Estimates, from a fitted model

Columns: ML-estimated Young's modulus [GPa]; ML-estimated enthalpy of formation from the elements [eV/atom]; ML-estimated Debye temperature [K]
Er₀.₆₆₇Yb₀.₆₆₇Lu₀.₆₆₇Si₁.₉₆Ge₀.₀₄O₇ (C2/m) | 193 -3.52 477
Cd0.19Au1.81 | 79 -0.03 161
Dy1.8Pr0.2O3 | 172 -3.86 386
Al₀.₈Co₆.₀₇Ir₀.₂₅W₀.₈₈ | 285 -0.11 462
Zr₃GeC₂ | 282 -1.02 560
YBMo | 175 -0.35 388
Si₀.₉₁Ge₀.₀₉ | 147 -0.05 562
GaFe₃Pt | 150 -0.27 285
FeSi1.9Ge0.1 | 292 -0.32 707
CaZr4Cu3O12 | 234 -2.86 570
Ba₃Fe₂Pt₆S₁₂ | 49.2 -1.00 193
Ta₀.₆Fe₀.₄ | 264 -0.12 328
Ta0.98Ti0.9016Nb0.0784V0.04C2 | 521 -0.88 684
Mn₂.₈₈Ge₁.₁₂ | 145 -0.16 373
CaSb₂Pd₂S | 72 -0.84 223
Ba₂YNi₃O₇ | 154 -2.30 377
Hf₂CuC | 189 -0.64 306
ScNbV₆Cu₃O₂₂ | 84 -2.25 395
Rb₆HfTiCr₆O₂₅ | 41.4 -2.19 270
MgTi₃CS | 211 -0.99 548
MgO₁.₈₉C₀.₁₁ (P6/mmm) | 163 -2.26 696
NbPd₂ | 231 -0.37 352
Yb₃NbS₇ | 89 -1.82 271
Nb₃.₂₅Co₉.₇₅ | 265 -0.15 460